Estimates, from a fitted model

What's the ML-estimated direct gap of ReClN? It's 3.10 eV.
Just to confirm, the room-temperature ML-estimated Debye temperature of Y0.95Er0.05Co2Ge2 is 394 kelvins.
Properties of Be2MgSb2 (space group P-3m1)
ML-estimated lattice parameter c: 6.66 Å
Update: CsH3Ir2O5.7S0.3 ML-estimated band gap is 3.09 eV.
TbMnBr0.06O2.94 sample notes — ML-estimated band gap should be 1.5 eV.
Slide 4: Ca1.92Sr0.08ScNbO6 (P2_1/c) at a glance
ML-estimated fundamental gap: 4.26 electron volts
Just to confirm, the room-temperature ML-estimated Debye temperature of Dy4PdAs is 210 K.
The ML-estimated hardness of Sm1.98Er0.02OSe2 at room temperature is 4.91 GPa.
Students should remember that SrSi2Ir2 has an ML-estimated Debye θ of 269 K.
As discussed, the ML-estimated thermal conductivity of Ba3Sb3Ga is 0.0079 W/(cm K).
Ba3Zn5Tm2O11 datasheet
ML-estimated thermal conductivity λ (typ.): 3.07 W/mK
As discussed, the ML-estimated Debye temperature of Mo4.2Ru0.8Si3 is 444 K.